{"formula": "BiCu₂O₈SbZn₂", "sg": "P4/nmm, #129", "xc": "ML-r2SCAN+U", "shear modulus G [GPa]": 55}